Within ML-r2SCAN with HSE06 band edges, F on S's site in Ca2SiS4 in Pnma (in the growth that favours it most) (remark: further charges may be stable) is found to have a defect formation energy at mid-gap of 1.45 eV.